{"compound": "Mn-Pd-Nb compound MnPd6Nb", "space_group": "Fm-3m, #225", "method": "ML-r²SCAN", "shear modulus G [GPa]": 80}
{"compound": "LiThNbO5 (lithium thorium niobium oxide)", "space_group": "I41/amd, #141", "method": "ML-r²SCAN", "shear modulus G [GPa]": 37.2}